# Estimates from a network trained on simulations for real and hypothetical materials

Calculations on Ag2Hg2SiSe3S2 (Cc) with ML-GW (G0W0@r²SCAN) yield an estimated band gap E$_{g}$ of 1.06 eV.

Calculations on Ca$_{2}$HfZrSb$_{4}$ (P2/m, No. 10) with ML-HSE06 yield an estimated band gap E$_{g}$ of 0.00 eV.

With ML-HSE06 with spin-orbit coupling, we obtain for Rb$_{4}$Mg$_{7}$Si$_{14}$P$_{16}$ (P$\bar{1}$, No. 2) an estimated band gap E$_{g}$ of 1.40 eV.

With ML-HSE06, we obtain for K$_{2}$Ag$_{2}$GeSe$_{4}$ (P3m1, No. 156) an estimated band gap E$_{g}$ of 1.02 eV.

Calculations on C$_{26}$H$_{28}$N$_{6}$ (P$\bar{1}$, No. 2) with ML-HSE06 yield an estimated band gap E$_{g}$ of 3.38 eV.

With ML-HSE06, we obtain for Ba$_{2}$ZnSi (P$\bar{6}$2m, No. 189) an estimated band gap E$_{g}$ of 0.00 eV.

With ML-HSE06, we obtain for Sr$_{2}$Fe$_{2}$Cu$_{2}$Ge$_{2}$Ru (P6$_{3}$/mmc, No. 194) an estimated band gap E$_{g}$ of 0.00 eV.

With ML-DD-r²SCANH, we obtain for Na$_{2}$Ti$_{6}$O$_{13}$ (C2/m, No. 12) an estimated band gap E$_{g}$ of 5.34 eV.

Calculations on BaCu$_{2}$VS$_{4}$ (I222, No. 23) with ML-HSE06 yield an estimated band gap E$_{g}$ of 0.69 eV.

Calculations on TlGeAs$_{3}$S$_{6}$ (P31c, No. 159) with ML-HSE06 yield an estimated band gap E$_{g}$ of 2.15 eV.

Calculations on Ca$_{2}$Ho$_{6}$SnTe$_{9}$S$_{4}$ (Pc, No. 7) with ML-HSE06 (remark: 4f levels left out) yield an estimated band gap E$_{g}$ of 0.69 eV.

Calculations on Ca$_{3}$Cu$_{2}$Ge$_{7}$S$_{12}$ (Pc, No. 7) with ML-HSEsol yield an estimated band gap E$_{g}$ of 1.98 eV.

With ML-GW (G0W0@r²SCAN), we obtain for Al$_{2}$TeSe$_{4}$ (I4/m, No. 87) an estimated band gap E$_{g}$ of 2.72 eV.

With an ML model of an optimally tuned hybrid with spin-orbit coupling, we obtain for Cr$_{7}$Ge$_{8}$SbS$_{28}$ (P1, No. 1) an estimated band gap E$_{g}$ of 1.42 eV.

With ML-HSE06, we obtain for NbSe$_{2}$IBr (P$\bar{1}$, No. 2) an estimated band gap E$_{g}$ of 1.80 eV.

With ML-HSE06, we obtain for RbLiY$_{2}$Se$_{4}$O$_{16}$ (I$\bar{4}$, No. 82) an estimated band gap E$_{g}$ of 5.83 eV.

Calculations on AgSr$_{2}$Br$_{5}$ (Immm, No. 71) with ML-HSE06 yield an estimated band gap E$_{g}$ of 3.66 eV.

With ML-HSE06, we obtain for K$_{3}$Li$_{2}$GaGe$_{2}$S$_{8}$ (P1, No. 1) an estimated band gap E$_{g}$ of 3.81 eV.

With ML-HSE06, we obtain for MgSe (P4$_{2}$/mnm, No. 136) an estimated band gap E$_{g}$ of 3.58 eV.

With ML-HSE06, we obtain for AlHfO$_{3}$ (P$\bar{3}$1m, No. 162) an estimated band gap E$_{g}$ of 2.45 eV.

Calculations on V$_{4}$AsSe$_{8}$ (I$\bar{4}$m2, No. 119) with ML-HSE06 yield an estimated band gap E$_{g}$ of 0.00 eV.

With ML-HSE06, we obtain for Mg$_{2}$AgH$_{5}$ (I4mm, No. 107) an estimated band gap E$_{g}$ of 2.32 eV.

Calculations on LiAl$_{3}$Ag$_{3}$GeBO$_{9}$ (P$\bar{1}$, No. 2) with ML-HSE06 yield an estimated band gap E$_{g}$ of 2.25 eV.

With ML-HSE06, we obtain for CuZnSn$_{3}$O$_{8}$ (P6$_{3}$mc, No. 186) an estimated band gap E$_{g}$ of 2.45 eV.

With ML-GW (G0W0@HSE06), we obtain for BeGaSiN$_{3}$ (P2$_{1}$, No. 4) an estimated band gap E$_{g}$ of 6.72 eV.

With ML-HSE06, we obtain for Th$_{4}$As$_{3}$Se (Pmmm, No. 47) an estimated band gap E$_{g}$ of 0.00 eV.

Calculations on MgBe$_{2}$N$_{2}$ (I$\bar{4}$3m, No. 217) with ML-HSE06 yield an estimated band gap E$_{g}$ of 4.41 eV.

Calculations on TiSnO$_{2}$ (P2$_{1}$/m, No. 11) with ML-HSE06 yield an estimated band gap E$_{g}$ of 0.00 eV.

Calculations on SrLi$_{6}$Sn$_{3}$Ge$_{2}$S$_{14}$ (P1, No. 1) with ML-HSE06 yield an estimated band gap E$_{g}$ of 3.49 eV.

Calculations on Tl$_{2}$Na$_{2}$SnSe$_{6}$ (C2/m, No. 12) with ML-HSE06 yield an estimated band gap E$_{g}$ of 1.05 eV.

With ML-HSE06, we obtain for AuS (P6$_{3}$/mmc, No. 194) an estimated band gap E$_{g}$ of 0.00 eV.

Calculations on Ba$_{3}$Gd$_{2}$O$_{5}$Br$_{2}$ (I4/mmm, No. 139) with ML-HSE06 yield an estimated band gap E$_{g}$ of 4.80 eV.